Rough figures, taken from calculations and perturbed at random

monoclinic HfO2, nearest-neighbour configuration of Zr occupying one Hf site and an interstitial Cu atom by approximate HSE06 -> charge-conserving binding energy for Zr_Hf(0) + Cu_i(+2) → Zr_Hf–Cu_i(+2) -0.12 eV
α-Al2O3 [R-3c], Si substituting for Al beside Ge substituting for Al by approximate HSE06 -> 0/-2 level below the conduction band minimum 1.71 eV
wurtzite GaN [P63mc], Sc_Ga substitutional defect with the Be-on-Ga substitution as its nearest neighbour by approximate HSE06 -> binding energy associated with Be_Ga(-1) + Sc_Ga(0) → Be_Ga–Sc_Ga(-1) 0.36 eV